crystal	symmetry	system	functional	remark	result
BaHgO2	R-3m	-	ML-r²SCAN	-	static εr 8
Pm-3m YMg(110) on C2/m HgCdO2(100)	-	-	ML-r2SCAN+rVV10 with HSE06 band edges	this method failed a lab check	n-type Schottky barrier height -0.2 eV
4H-SiC–a-Ta0.9Sc0.1O2.4 interface	-	-	ML-r2SCAN with hybrid band edges	a learned potential made the glass; this method failed a lab check	Ec(Ta0.9Sc0.1O2.4) - Ec(4H-SiC) 0.4 eV
Ru(0001) bonded to rock salt-type MgO(110)	-	-	ML-r2SCAN+rVV10	this method failed a lab check	separation work 2.2 J/m²
Pd(111) bonded to CrB-type NbB(010)	-	-	ML-r2SCAN+rVV10	this method failed a lab check	separation work 4.9 J/m²
Co2PdTe4	Fd-3m	-	ML-r²SCAN	-	E_f -0.2 eV/atom
amorphous 61.1Nb2O5·24.1Al2O3·14.8ZrO2	-	-	ML-r2SCAN with HSE06's shift	a learned potential made the glass; this method failed a lab check	estimated optical band gap Eg from the Tauc plot 4.3 eV
Rb2MnSe2	Ibam	-	ML-r2SCAN+rVV10 and HSE06	-	static εr 7
amorphous Ge15As32Se53	-	-	ML-r2SCAN+rVV10	a learned potential made the glass	per-atom formation energy -0.1 eV/atom
NbAu3Mn2	P4/mmm	-	ML-r²SCAN	-	ωp 4.7 eV
LaGaO3/Ag0.5K0.5TaO3 heterostructure, (001) orientation, at the in-plane lattice constant of Ba0.5Sr0.5Zr0.25Ti0.75O3	-	-	an ML model of a dielectric-dependent hybrid + SOC	this method failed a lab check	Ec(K0.5Ag0.5TaO3) - Ec(LaGaO3) -1.7 eV
single-layer Bi2Se3 supported on CoSi2(111)	-	-	ML-r2SCAN+rVV10 with HSE06 band edges	this method failed a lab check	n-type Schottky barrier height -0.6 eV
Pd2Ti3Fe6Co2Sn3	R-3m	-	ML-r²SCAN	-	estimated band gap 0.0 eV
rock-salt GdSb(100) grown on hexagonal Cr2AlC(10-10)	-	-	ML-r2SCAN+rVV10	this method failed a lab check	ideal work of separation (W_sep) 1.2 J/m²
(0001) HgAl2Te4 surface	R-3m	-	ML-r2SCAN+rVV10	-	VBM depth below vacuum 4.8 eV
SiSnO3	P4/ncc	-	ML-r²SCAN	-	incompressibility 48 GPa
Zr3Ge5	P42/n	-	ML-r2SCAN+rVV10	-	ωp 3.2 eV
(116) CeW2Cd2N surface	I4/mmm	-	ML-GGA-PBEsol	-	work function Φ 3.8 eV
MgMn6Cr6Ge2Sb	Cmmm	-	ML-r²SCAN	-	shear modulus G 50 GPa
Al(001) on NaCl(110) (rock salt structure)	-	-	ML-r2SCAN+rVV10 with HSE06 band edges	-	n-type Schottky barrier height 2.7 eV
Ca3Cu2Al2O5S2	P-1	-	ML-r²SCAN	-	shear modulus G 51 GPa
Pb(001) bonded to wolframite-type MgWO4(010)	-	-	ML-r2SCAN+rVV10 with HSE06 band edges	-	n-type Schottky barrier height 0.8 eV
Hf3Pt3In4	I-43d	-	ML-r²SCAN	-	estimated band gap 0.0 eV
fcc Au(110) on a tetragonal SnO2(110) substrate	-	-	ML-r2SCAN+rVV10 with HSE06 band edges	this method failed a lab check	n-type Schottky barrier height 0.0 eV
amorphous 40.8Y2O3·59.2TiO2	-	-	ML-r²SCAN	a learned potential made the glass	ΔE_form -3.3 eV/atom
Rb2Cu4S3	C2/m	native S interstitial, under the most favorable growth conditions for the defect	ML-r2SCAN with HSE06 band edges	further charges may be stable	defect formation energy E^f for a mid-gap Fermi level 1.4 eV
Sn4O(PO4)2	P21/c	-	ML-r²SCAN	-	static εr 10
Ac2ScInO6	P21/c	(100) surface, from the bulk band edges	ML-r2SCAN+U	-	VBM depth below vacuum 6.1 eV
hexagonal WC(10-11) grown on tetragonal LaOBr(001)	-	-	ML-r2SCAN+rVV10	this method failed a lab check	ideal work of separation (W_sep) 0.6 J/m²
amorphous 55SiO2·38MgO·7GeO2	-	-	ML-r2SCAN+rVV10	a learned potential made the glass	modulus of elasticity in tension 85 GPa
(100) MgFe2PtO6 surface	Pmm2	-	ML-r2SCAN+U	-	γ_surf 1.4 J/m²
SrV10O15	Cmce	-	ML-r2SCAN+U	without LO-TO splitting	ω_max(Γ) 683 cm-1